About these data: all values are estimated by a machine-learned model of the named method and are neither calculated nor measured. Some random noise has been added.

The surrogate DFT (r2SCAN) number for the relaxed interfacial work of separation of TiN(001) on rhombohedral perovskite-type LaAlO<sub>3</sub>(11-20) with boron at 6.2 atoms per nm² trapped beneath the film (remark: not checked against measurements) is about 1.2 J/m².
Within the surrogate r²SCAN+rVV10 approximation, the relaxed film-substrate work of separation for the Re(0001)/anti-anatase-type Mo<sub>2</sub>N(001) interface after the addition of 8.9 atoms/nm² of fluorine (remark: this method has passed no lab check, and failed one on pairs that react) takes the value 1.2 J/m².
The surrogate r²SCAN+rVV10 result for the work of separation (relaxed, with the impurity staying on whichever surface gives the lower energy) of the Ru(0001)/rock salt-type LiF(001) interface after the addition of nitrogen at a coverage of 0.36 ML (remark: this method failed a lab check: a work of adhesion's change between two substrates) is 0.4 J/m².
The separation energy per unit area (after relaxation, impurity kept on the side that minimizes the energy) obtained with surrogate DFT (r2SCAN) for CuZn(110)/FeSi-type CoSi(110) with 9.2e14 fluorine atoms per square centimetre between film and substrate (remark: not checked against measurements) is 0.1 J/m².
Within surrogate DFT (r2SCAN), the relaxed work of adhesion for Ta(110) in contact with HfO<sub>2</sub>(110) (polar orthorhombic hafnia type) across an interface containing 10.9 atoms/nm² of carbon (remark: not checked against measurements) comes to 1.3 J/m².
The surrogate DFT (r2SCAN) number for the interfacial work of separation of the interface between CuAu(101) and ZrO<sub>2</sub>(001) (tetragonal zirconia type) containing silicon impurities at 1.0e15 cm⁻² (remark: not checked against measurements) is about 0.81 J/m².
When Cu(001) bonded to TaN(001) (rock salt type) with an amount of carbon equivalent to 0.75 ML in between (remark: this method has passed no lab check, and failed one on pairs that react) is treated with surrogate r²SCAN+rVV10, the relaxed separation energy per unit area is 2.3 J/m².
The table lists the surrogate DFT (r2SCAN) work of separation (relaxed, with the impurity staying on whichever surface gives the lower energy) for the Ni(111)/zircon-type HfSiO<sub>4</sub>(100) junction incorporating chromium at an areal density of 6.4 nm^-2 (remark: not checked against measurements) as about 0.8 J/m².
